Predictions of a model fitted to DFT for materials that may not exist

When CaCo2(P2O7)2 in #12 is calculated with ML-r2SCAN+U, the hole mass is 5 m_e.
When CdAl2SnN4 in #82 is calculated with ML-HSE06 with spin-orbit coupling where it matters, averaged at 300 K, over all directions, the mean hole mass in HSE06 is 1.4 mₑ.
When Na2AlF5 in #63 is calculated with ML-DFT-r2SCAN, the hole mass is 8 m_e.
We ran ML-r2SCAN+U on BaNi(TeO4)2 in #148 and found that its hole mass is 5 m_e.
When Ca2MgP2 in #36 is calculated with ML-DFT-r2SCAN, the hole mass is 0.8 m_e.
We ran ML-DFT-r2SCAN on Ag5(BF4)2F4 in #2 and found that its hole mass is 15 m_e.
We ran ML-DFT-r2SCAN on sodium orthostannate in #2 and found that its hole mass is 12 m_e.
When Al4Zn2AsP3Se2 in #36 is calculated with ML-r2SCAN, without spin-orbit coupling, averaged at 300 K, over all directions, the mean hole mass is 0.7 mₑ.
When Mn6H8N2O6 in #15 is calculated with ML-r2SCAN+rVV10, the hole mass is 5 m_e.
When KAs3I4 in #2 is calculated with ML-r2SCAN+rVV10, without spin-orbit coupling, averaged at 300 K, over all directions, the mean hole mass is 1.5 mₑ.
When SrCaFeTe3 in #63 is calculated with ML-r2SCAN+rVV10, the hole mass is 2.0 m_e.
When Ba2AsAt in #166 is calculated with ML-r2SCAN+rVV10, the hole mass is 4 m_e.